{"formula": "Ga6SiAs4Te5", "sg": "Imm2, no. 44", "xc": "ML-r²SCAN", "formation energy per atom [eV/atom]": -0.36}
{"formula": "Fm-3m SrS(100) grown on C2/m CoGe(100), lattice match 2", "xc": "ML-r2SCAN+rVV10", "remark": "this method failed a lab check", "W_sep [J/m²]": 0.93}
{"formula": "Sr2O2(O2)", "sg": "C2/m", "xc": "ML-r²SCAN", "G [GPa]": 35.3}
{"formula": "Mg2Rh3Si", "sg": "P2/m, no. 10", "xc": "ML-r²SCAN", "estimated E_gap [eV]": 0.00}